Surrogate-model predictions

We ran ML-r²SCAN+rVV10 on the rhombohedral Y2C(10-14)/monoclinic La2SiO5(100) interface (remark: this method failed a lab check: work of separation) and found that its work of interfacial separation is 1.46 J/m^2. When the cubic LuIr2(111)/orthorhombic Cu3Al(100) interface is calculated with ML-r²SCAN+rVV10, the work of interfacial separation is 3.93 J/m^2. When the orthorhombic SrSn(010)/trigonal Ni2In3(0001) interface is calculated with ML-r²SCAN+rVV10, the work of interfacial separation is 1.1 J/m^2. When the hexagonal Co(0001)/tetragonal RuO2(110) interface is calculated with ML-r²SCAN+rVV10, the work of interfacial separation is 2.45 J/m^2. We ran ML-r²SCAN+rVV10 on the tetragonal MoO2(100)/hexagonal Re(0001) interface and found that its work of interfacial separation is 3.29 J/m^2. When a film of Al(111) on Ti2N(110) (anti-rutile structure) is calculated with ML-r²SCAN+rVV10 (remark: this method has passed no lab check, and failed one on pairs that react), the work of separation (WoS) is 3.05 J/m^2. We ran ML-r²SCAN+rVV10 on the trigonal Ta2C(01-11)/cubic Li2O(111) interface (remark: this method failed a lab check: work of separation) and found that its work of interfacial separation is 1.35 J/m^2. When the cubic Pt(100)/cubic CdS(111)A interface is calculated with ML-r²SCAN+rVV10 (remark: this method failed a lab check: work of separation), the work of interfacial separation is 2.12 J/m^2. When the orthorhombic Na3AgO2(110)/orthorhombic Sr2In2O5(100) interface is calculated with ML-r²SCAN+rVV10, the work of interfacial separation is 1.98 J/m^2. When the cubic YbHg(100)/cubic Mo3Si(100) interface is calculated with ML-r²SCAN+rVV10, the work of interfacial separation is 2.68 J/m^2. We ran ML-r²SCAN+rVV10 on the hexagonal Co(0001)/monoclinic Ba2TiO4(001) interface (remark: this method failed a lab check: work of separation) and found that its work of interfacial separation is 0.77 J/m^2. When the tetragonal Ti5Se4(110)/cubic Tl2PtCl6(100) interface is calculated with ML-r²SCAN+rVV10 (remark: this method failed a lab check: work of separation), the work of interfacial separation is 0.56 J/m^2. When the hexagonal V2GaC(0001)/tetragonal PdHg(101) interface is calculated with ML-r²SCAN+rVV10, the work of interfacial separation is 3.92 J/m^2. When the hexagonal V2AlC(0001)/cubic Mo3Si(110) interface is calculated with ML-r²SCAN+rVV10, the work of interfacial separation is 5.01 J/m^2. When the cubic YH2(111)/rhombohedral Zr3O(11-23) interface is calculated with ML-r²SCAN+rVV10, the work of interfacial separation is 2.07 J/m^2. We ran ML-r²SCAN+rVV10 on the orthorhombic ZrSi2(010)/tetragonal CuBSe2(110) interface (remark: this method failed a lab check: work of separation) and found that its work of interfacial separation is 1.65 J/m^2. When the tetragonal NbRu(101)/tetragonal MgF2(100) interface is calculated with ML-r²SCAN+rVV10 (remark: this method failed a lab check: work of separation), the work of interfacial separation is 1.46 J/m^2. We ran ML-r²SCAN+rVV10 on the tetragonal V3B2(201)/cubic Au(110) interface and found that its work of interfacial separation is 3.29 J/m^2. We ran ML-r²SCAN+rVV10 on Im-3m Mo(110) on I4/m Zr5Te4(100) and found that its work of interfacial separation is 1.92 J/m^2. We ran ML-r²SCAN+rVV10 on the orthorhombic SrRuO3(010)/orthorhombic ZrPtGe(100) interface and found that its work of interfacial separation is 5.46 J/m^2. We ran ML-r²SCAN+rVV10 on the hexagonal Cd(10-10)/cubic ZrC(100) interface and found that its work of interfacial separation is 1.59 J/m^2. When the cubic ScSb(100)/cubic InTe(100) interface is calculated with ML-r²SCAN+rVV10, the work of interfacial separation is 0.56 J/m^2. We ran ML-r²SCAN+rVV10 on Pnma Cr3C2(100) on I-42m Cu2CdSiTe4(103) (remark: this method failed a lab check: work of separation) and found that its work of interfacial separation is 2.2 J/m^2. We ran ML-r²SCAN+rVV10 on the tetragonal BaNb7O9(001)/tetragonal NbGa3(001) interface and found that its work of interfacial separation is 1.35 J/m^2.